At the ML-r2SCAN+U+rVV10 and HSE06 level, MgMn₉Ge₄O₂₆ (space group C2/m) shows a static ε_r of 12.
According to ML-r2SCAN+U and HSE06, Fe(BF4)3 (space group P63/m) has a static ε_r of 4.6.